According to ML-r2SCAN+rVV10, amorphous Si72Ta18Sr10 oxynitride with 72% N (remark: a learned potential made the glass) has a density ρ of 4.46 g/cm³.